Estimates, from a fitted model

Columns: ML-estimated band gap [eV]; ML-estimated bulk modulus K [GPa]; ML-estimated Young's modulus [GPa]
Mn0.7Ga2Co0.3O4 = 3.35 191 190
Ga2Se0.76Te2.24 = 1.24 35.3 48
CoC2(ON)2 = 3.86 36.5 52
ZrCl2.55Br0.45 = 1.29 15.5 25
Cs2NaSc0.9Bi0.1I6 = 2.68 13.1 18
KEuSiTe4 = 1.21 19.0 23
Cs4BrN = 1.33 11.5 13
Ag2CuNbSe4 (Fddd) = 1.98 26.5 35
H2S0.75O0.25 = 4.91 8.9 13
LiTmSe2 = 2.86 45.4 70
Fe2SiTe4 = 0.45 29.4 42
ZnAl2SiC4 (Pmn2_1) = 2.55 176 280
BaHg4Te4S = 0.77 34.9 36
K9Ca2Ru6Br31 = 1.42 14.1 16
K4CdBi2Cl12 = 3.20 19.2 22
Y0.8Eu0.2Pt3S4 = 0.83 123 90